Rough figures, taken from calculations and perturbed at random.

Turning to fluorine at the oxygen position in o-HfO2 (Pca2_1, no. 29), the approximate HSE06 metastable acceptor level (0/-1) below E_c amounts to about 0.6 eV.
System: Zn on Al's site next to Zr on Al's site in α-Al2O3 (R-3c) (remark: Zn_Al–Zr_Al(-3) has rearranged away from the named sites; some electrons of Zn_Al–Zr_Al(-3) may be the host's own); functional: approximate HSE06; metastable triple acceptor level (-2/-3) below E_c: about 0.34 eV.
The approximate HSE06 prediction for the metastable double donor level (+2/+1) below E_c of Cl on Te's site next to In on Cd's site in zinc-blende CdTe (F-43m) is about 0.42 eV.
The approximate HSE06 result for the metastable transition level (+4/+3) below E_c of C on O's site next to interstitial H in monoclinic HfO2 (P21/c) is about 4.4 eV.
The metastable donor ionization energy (+1/0) that approximate HSE06 assigns to interstitial H next to interstitial O in monoclinic HfO2 (P21/c) is about 3.0 eV.
The approximate HSE06 number for the metastable donor ionization energy (+1/0) of Hf on Si's site next to a vacancy of O in alpha-quartz SiO2 (P3221) is 5.36 eV.
Next is the complex formed by interstitial oxygen and interstitial oxygen in HfO4Zr (Pc, no. 7, ordered alloy structure), where approximate HSE06 puts the metastable double donor level (+2/+1) below E_c at 3.61 eV.
In the approximate HSE06 description of the complex formed by silicon at the hafnium position and yttrium at the hafnium position in HfO2 (Pca2_1, no. 29), the metastable triple acceptor level (-2/-3) below E_c is 0.73 eV.
For the complex formed by the oxygen vacancy and an interstitial hydrogen atom in hexagonal La2O3 (remark: the atom fills the vacancy), the metastable donor ionization energy (+1/0) expected from approximate HSE06 is 0.08 eV.
If approximate HSE06 is used for the complex formed by hafnium at the yttrium position and an interstitial hydrogen atom in C-type O3Y2, the resulting metastable donor ionization energy (+1/0) is 4.02 eV.
System: the complex formed by nitrogen at the phosphorus position and phosphorus on the indium site in InP; functional: approximate HSE06; metastable double donor level (+2/+1) below E_c: about 0.8 eV.
The value we adopt for the approximate HSE06 metastable transition level (-3/-4) below E_c of the complex formed by lanthanum at the hafnium position and phosphorus at the silicon position in HfO4Si (I4_1/amd, no. 141) (remark: La_Hf–P_Si(-4) has rearranged away from the named sites; some electrons of La_Hf–P_Si(-4) may be the host's own; La_Hf–P_Si(-4) may not be converged) is 1.1 eV.
